Neural-network predictions for possibly hypothetical materials (not first-principles results)

ML-r²SCAN gives AgH2NaO2 (space group P21) a largest longitudinal e of 0.18 C/m².
ML-r2SCAN+rVV10 and HSE06 predicts that MnRb6Se4 (space group P63mc) has a largest longitudinal e of 0.32 C/m².
ML-r²SCAN gives CCuGaSe (space group Cc) a largest longitudinal e of 0.30 C/m².
ML-r2SCAN+U and HSE06 gives HfV2O6 (space group Cm) a largest longitudinal e of 1.99 C/m².